amorphous Si56In44 oxynitride with 21% N by an ML model of a learned potential → density 3.75 g/cm³
amorphous Sn77B15Sb8 oxide by ML-r²SCAN+rVV10 (remark: a learned potential made the glass) → Young's modulus 116 GPa
Ta2FePdBi2 [I-42d] by ML-r2SCAN → electronic permittivity 22.8
a-SiO$_{2}$ with a Sc$_{3}$Os metal gate by ML-r2SCAN (remark: a learned potential made the glass) → unrelaxed work of separation 2.99 J/m²
TiN(001) on Sr-ended SrHfO3(101) (orthorhombic perovskite structure) by ML-r²SCAN+rVV10 with HSE06 band edges → electron barrier 1.23 eV
a-Hf$_{0.8}$Nb$_{0.2}$O$_{1.8}$N$_{0.2}$/GaN by ML-r²SCAN with hybrid band edges (remark: a learned potential made the glass; this method failed a lab check) → electron barrier 1.06 eV
Rh$_{4}$PdGa$_{2}$P$_{3}$ [P$\bar{4}$m2, #115] by ML-r2SCAN → formation energy -0.64 eV/atom
Ti$_{6}$O (10$\bar{1}$0) [P$\bar{3}$1c]/BP (110) [F$\bar{4}$3m] by ML-r²SCAN+rVV10 with HSE06 band edges (remark: this method failed a lab check) → electron barrier 1.05 eV